1. MgY–6H-SiC (0001) interface: ML-r²SCAN with HSE06 band edges (remark: this method failed a lab check) Φ$_{Bn}$ 0.88 eV
2. Ni2B on InP(110): ML-r²SCAN with HSE06 band edges (remark: this method failed a lab check) Φ$_{Bn}$ 0.29 eV
3. Pd$_2$Si–InAlAs$_2$ (110) interface: ML-r²SCAN with HSE06 band edges (remark: this method failed a lab check) Φ$_{Bn}$ 0.59 eV
4. TiPdGe on Si(110), with segregated Mo: ML-r²SCAN with HSE06 band edges (remark: this method failed a lab check) Φ$_{Bn}$ 0.43 eV
5. TiRh$_3$–AlN (000$\bar{1}$) interface: ML-r²SCAN with HSE06 band edges (remark: this method failed a lab check) Φ$_{Bn}$ 2.43 eV
6. V$_3$Ir–Ge (001) interface: ML-r²SCAN with HSE06 band edges (remark: this method failed a lab check) Φ$_{Bn}$ 0.59 eV
7. Ca$_5$Sb$_3$–ZnSe (110) interface: ML-r²SCAN with HSE06 band edges (remark: this method failed a lab check) Φ$_{Bn}$ 0.44 eV
8. Au3In on Ga2AsSb(110): ML-r²SCAN with HSE06 band edges (remark: this method failed a lab check) Φ$_{Bn}$ 0.29 eV
9. TaAl$_3$–SiGe (001) interface: ML-r²SCAN with HSE06 band edges (remark: this method failed a lab check) Φ$_{Bn}$ 0.55 eV
10. Ta$_5$B$_6$–AlGaN$_2$ (000$\bar{1}$) interface: ML-r²SCAN with HSE06 band edges (remark: this method failed a lab check) Φ$_{Bn}$ 1.47 eV
11. ZrGa–Ga$_2$AsP (110) interface: ML-r²SCAN with HSE06 band edges (remark: this method failed a lab check) Φ$_{Bn}$ 0.95 eV
12. ZrNi–H-terminated diamond (110) interface: ML-r²SCAN with HSE06 band edges (remark: this method failed a lab check) Φ$_{Bn}$ 4.49 eV
13. ScRu–diamond (111) interface: ML-r²SCAN with HSE06 band edges (remark: this method failed a lab check) Φ$_{Bn}$ 4.21 eV
14. ZrNi2Si2 on AlGaAs2(110): ML-r²SCAN with HSE06 band edges (remark: this method failed a lab check) Φ$_{Bn}$ 0.86 eV
15. Zr$_3$Ir–Si (001) interface, with interfacial F: ML-r²SCAN with HSE06 band edges (remark: this method failed a lab check) Φ$_{Bn}$ 0.26 eV
16. RhSi–4H-SiC (0001) interface: ML-r²SCAN with HSE06 band edges (remark: this method failed a lab check) Φ$_{Bn}$ 1.62 eV
17. AuPb2 on AlN(0001): ML-r²SCAN with HSE06 band edges (remark: this method failed a lab check) Φ$_{Bn}$ 2.11 eV
18. WNi4 on Si(110), with segregated As: ML-r²SCAN with HSE06 band edges (remark: this method failed a lab check) Φ$_{Bn}$ 0.44 eV
19. Yb–AlGaN$_2$ (0001) interface: ML-r²SCAN with HSE06 band edges (remark: this method failed a lab check) Φ$_{Bn}$ 0.96 eV
20. Ni$_5$Ga$_3$–GaP (001) interface: ML-r²SCAN with HSE06 band edges (remark: this method failed a lab check) Φ$_{Bn}$ 1.23 eV
21. PdAs$_2$–c-BN (001) interface: ML-r²SCAN with HSE06 band edges (remark: this method failed a lab check) Φ$_{Bn}$ 3.28 eV
22. Pt$_3$Sn–diamond (001) interface: ML-r²SCAN with HSE06 band edges (remark: this method failed a lab check) Φ$_{Bn}$ 4.48 eV
23. VPd$_3$–GaSb (001) interface: ML-r²SCAN with HSE06 band edges (remark: this method failed a lab check) Φ$_{Bn}$ 0.44 eV
24. HfGa$_3$–Si (111) interface, with interfacial Se: ML-r²SCAN with HSE06 band edges (remark: this method failed a lab check) Φ$_{Bn}$ 0.39 eV
25. RhGe–Si (111) interface: ML-r²SCAN with HSE06 band edges (remark: this method failed a lab check) Φ$_{Bn}$ 0.60 eV
26. TaB$_2$–F-terminated diamond (110) interface: ML-r²SCAN with HSE06 band edges (remark: this method failed a lab check) Φ$_{Bn}$ 0.88 eV
27. PtCoO$_2$–N-terminated diamond (001) interface: ML-r²SCAN with HSE06 band edges (remark: this method failed a lab check) Φ$_{Bn}$ 3.43 eV
28. Eu–4H-SiC (000$\bar{1}$) interface: ML-r²SCAN with HSE06 band edges (remark: this method failed a lab check) Φ$_{Bn}$ 2.41 eV
29. TiPt$_8$–Ge (110) interface: ML-r²SCAN with HSE06 band edges (remark: this method failed a lab check) Φ$_{Bn}$ 0.63 eV
30. Y$_3$Si$_5$–4H-SiC (0001) interface: ML-r²SCAN with HSE06 band edges (remark: this method failed a lab check) Φ$_{Bn}$ 1.09 eV
31. Sm–AlN (10$\bar{1}$0) interface: ML-r²SCAN with HSE06 band edges (remark: this method failed a lab check; 4f levels left out) Φ$_{Bn}$ 2.30 eV
32. Hf$_3$Si$_2$–c-BN (001) interface: ML-r²SCAN with HSE06 band edges (remark: this method failed a lab check) Φ$_{Bn}$ 3.05 eV